Properties predicted by machine learning for possibly hypothetical materials

We ran ML-r2SCAN meta-GGA on amorphous Ge15Sb2Se65Te18 (remark: a learned potential made the glass) and found that its static dielectric constant is 12.4.